# Predictions of a model fitted to DFT for materials that may not exist

We ran ML-r2SCAN+rVV10 with HSE06 band edges on a film of GaSb(110) on TiPtGe(110) and found that its VBO (GaSb − TiPtGe) is 0.05 eV.
We ran ML-DFT (r2SCAN) on a (001)-oriented triclinic B6 Ba3 Ge2 O16 surface (space group P-1) (from the bulk band edges) and found that its ionisation energy is 6.48 eV.
When tetragonal intermetallic Sc$_{2}$RhAl$_{2}$ (space group P4/mbm) is calculated with ML-r2SCAN, quasi-harmonic to first order, the mean linear thermal expansion coefficient at room temperature from r2SCAN is 10.3 ppm/°C.
When hexagonal Nd2 O9 Si3 (space group P6$_{3}$/mcm) is calculated with ML-DFT (r2SCAN), the formation energy per atom is -3.29 eV per atom.
When the interface of CdSe with Cd$_{0.875}$Mg$_{0.125}$S$_{0.4375}$Se$_{0.5625}$ (substrate: GaSb(001)) is calculated with ML-HSE06 + spin-orbit coupling (remark: this method failed a lab check), the CBO (Cd$_{0.875}$Mg$_{0.125}$S$_{0.4375}$Se$_{0.5625}$ − CdSe) is 0.20 eV.
When the NbIr(100)/AlGaAs$_{2}$(100) [zincblende (110)] interface, fit 4 is calculated with ML-r2SCAN+rVV10 with HSE06 band edges (remark: this method failed a lab check), the Schottky barrier height for electrons is 0.92 eV.
We ran ML-DFT (r2SCAN) on rhombohedral Fr2 O6 P2 Ra1 (space group R-3m) and found that its predicted bandgap is 4.84 eV.
When Ga0.5625Al0.4375As0.4375Sb0.5625/AlAs0.0625Sb0.9375 on InP(001) is calculated with ML-HSE06 + spin-orbit coupling (remark: this method failed a lab check), the VBO (Ga$_{0.5625}$Al$_{0.4375}$As$_{0.4375}$Sb$_{0.5625}$ − AlAs$_{0.0625}$Sb$_{0.9375}$) is -0.11 eV.
We ran ML-DFT (r2SCAN) on a (01-18)-oriented rhombohedral intermetallic Mg$_{3}$Pd$_{2}$Zn$_{7}$ surface (space group R-3m) and found that its E$_{vac}$ − E$_{F}$ is 4.13 eV.
When hexagonal lithium calcium niobium oxide LiCaNb$_{3}$O$_{6}$ (space group P-6c2) is calculated with ML-DFT (r2SCAN), the formation energy per atom is -2.78 eV per atom.
When PbMg2F6 (space group P-31m) is calculated with ML-DFT (r2SCAN), the shear modulus μ is 30.4 GPa.
We ran ML-r2SCAN+rVV10 on Pm-3m TaIr3(100) on P63/mmc SrIn2P2(0001) (remark: this method failed a lab check) and found that its ideal work of separation is 3.27 J/m2.
We ran ML-r2SCANh on orthorhombic Ca2 Ge2 O11 Ta2 (space group Cmcm) and found that its predicted bandgap is 4.69 eV.
We ran ML-r2SCAN+rVV10 on triclinic Pt1 S1 Se1 (space group P-1) and found that its r2SCAN-BTE orientationally averaged lattice thermal conductivity at room temperature in the isotopically pure limit is 40 W/mK.
We ran ML-r2SCAN+rVV10 with HSE06 band edges on Bi(0001)/fluorite-structured BaF$_{2}$(111) and found that its Schottky barrier height for electrons is 3.86 eV.
When a dilute Sb solute in body-centered cubic Ta is calculated with ML-DFT (r2SCAN), the solution energy referenced to the solute's elemental chemical potential is -0.46 eV.
When a (010)-oriented monoclinic Ba2 O9 P2 V1 surface (space group Cc) (from the bulk band edges) is calculated with ML-r2SCAN+U, the ionisation energy is 5.44 eV.
We ran ML-r2SCAN+rVV10 with HSE06 band edges on P21/m TaSe3(10-1) on Fm-3m BaF2(111) (remark: this method failed a lab check) and found that its Schottky barrier height for electrons is 4.51 eV.
We ran an ML model of the study of a defect (r2SCAN, against HSE06's band edges) on Li$_{i}$ in cubic calcium yttrium oxide CaY$_{2}$O$_{4}$ (space group Fd-3m) (remark: further charges may be stable) and found that its defect formation enthalpy at mid-gap E$_{F}$ under the growth conditions most favourable to the defect is -1.02 eV.
We ran ML-DFT (r2SCAN) on tetragonal intermetallic Ti$_{2}$PdAu (space group P4/mmm) and found that its Drude plasma frequency is 5.11 eV.
We ran ML-DFT (r2SCAN) on Sc16EuLa7O36 (space group P-3c1) and found that its shear modulus μ is 75 GPa.
When B vacancy in AgBSe2 (space group I-42d) is calculated with ML-r2SCAN with HSE06 band edges (remark: further charges may be stable), the acceptor ionization energy (0/1−) is 0.41 eV.
We ran ML-DFT (r2SCAN) on a-HfO$_{2}$ covered by Al$_{3}$Ag, interfacial oxygen 4.5 nm⁻² (remark: a learned potential made the glass) and found that its unrelaxed interfacial separation energy per unit area is 3.22 J/m2.
When monoclinic Fe2 O24 Sb1 Zr9 (space group P2) is calculated with ML-HSEsol, the predicted bandgap is 2.07 eV.
When cubic Ba7 O32 Sr7 Ti8 V1 (space group Pm-3m) is calculated with ML-r2SCANh (remark: without LO-TO splitting), the highest optical phonon frequency at Γ is 793 cm⁻¹.
We ran ML-DFT (r2SCAN) on orthorhombic Ba2 La3 N18 Sr4 W6 (space group Immm) and found that its shear modulus μ is 75 GPa.
When a-SiYTaON (21.9 at.% Si, 11 at.% Y, 4.9 at.% Ta, 41.7 at.% O and 20.5 at.% N) is calculated with ML-DFT (r2SCAN) (remark: a learned potential made the glass), the predicted E$_{g}$ (with band tails) is 2.99 eV.
We ran ML-r2SCAN+rVV10 on 2L-TiOI (remark: this method failed a lab check) and found that its W$_{sep}$ is 0.254 J/m2.
We ran ML-DFT (r2SCAN) on orthorhombic F2 S2 Se1 Si1 (space group Imm2) (at a temperature of 300 K) and found that its κ$_{L}$ (isotopically pure) is 2.70 W/mK.
We ran ML-r2SCAN with HSE06's shift on amorphous hafnium aluminum tantalum oxide (Hf$_{0.56}$Al$_{0.32}$Ta$_{0.12}$O$_{1.9}$) (remark: a learned potential made the glass; this method failed a lab check) and found that its predicted optical band gap (Tauc) is 5.13 eV.
When La$_{Sr}$ in orthorhombic strontium molybdenum nitride Sr$_{3}$MoN$_{4}$ (space group Pmn2$_{1}$) is calculated with ML-hybrid DFT (HSE06) (remark: further charges may be stable), the (1+/0) CTL above the VBM is 2.77 eV.
We ran an ML model of a learned potential on a-Te-Sb-Ge-Si-Se (20 at.% Sb, 16 at.% Ge, 15 at.% Si and 14 at.% Se, balance Te) and found that its mass density is 4.86 g/cm^3.